Output of a DFT surrogate for known or invented materials (not simulated directly).

amorphous Si61Al27Y12 oxynitride with 20% N was studied in ML-DFT (r2SCAN) (remark: a learned potential made the glass), where its energy of formation (E_form) equals -2.6 eV atom⁻¹.
a Pd₂As/3C-SiC(100) Schottky contact was studied in ML-DFT (r2SCAN), where its interface energy equals 0.9 J/m^2.
In₃Ge₂ (P312) was studied in ML-DFT (r2SCAN), where its estimated energy gap equals 0.0 eV.
Ba3Sr13Rh8Ru8O48 (R3m) was studied in ML-DFT (r2SCAN), where its estimated energy gap equals 0.0 eV.
Cu₃O₂ (Cmmm) was studied in ML-r2SCAN+U, with HSE06's ε∞, where its static dielectric constant ε0 equals 9.
Within ML-r2SCAN+rVV10, Fm-3m Th(111) on Fm-3m HfO2(111) (remark: this method failed a lab check) is found to have a work of separation per unit area of 1.6 J/m^2.
the CrCu₃/a-Al₂O₃ interface was studied in ML-DFT (r2SCAN) (remark: a learned potential made the glass; this method failed a lab check), where its effective work function (EWF) equals 4.1 eV.
Within ML-r2SCAN+rVV10 with HSE06 band edges, V_Se in B₄P₆Se₁₈ (P2₁/c) (optimal growth conditions for forming the defect) (remark: further charges may be stable) is found to have a formation energy with the Fermi level at midgap of 0.6 eV.
Ba₄Sb₂O (I4/mmm) was studied in ML-r2SCAN+rVV10, without spin-orbit coupling, over all directions, where its electron effective mass m* equals 0.25 mₑ.
Bi(0001) on Bi2O3(010) (bismite structure) was studied in ML-r2SCAN+rVV10 (remark: this method failed a lab check), where its interface separation energy equals 0.3 J/m^2.
C16H30CrO4P2 (P-1) was studied in ML-r2SCAN+rVV10, where its electron effective mass m* equals 19 mₑ.
Within ML-DFT (r2SCAN), GaV₂AlMn₂C₂ (Pm) is found to have a bulk modulus B0 of 150 GPa.
rhombohedral NaScO₂(0001) on rhombohedral Al₂O₃(0001) was studied in ML-r2SCAN+rVV10 (remark: this method failed a lab check), where its work of separation per unit area equals 2.0 J/m^2.
a ScNi/GaN(0001) Schottky contact was studied in ML-DFT (r2SCAN), where its interface energy equals -0.2 J/m^2.
a-Al₀.₄₁Y₀.₃₉Si₀.₂O₁.₆ was studied in ML-r2SCAN with HSE06's shift (remark: a learned potential made the glass; this method failed a lab check), where its estimated optical band gap (Tauc) equals 6.0 eV.
Within ML-r2SCAN on a learned potential's paths, P vacancy diffusion in BaP₂ (P6/mmm) (path: the easiest) is found to have a migration barrier of 0.6 eV.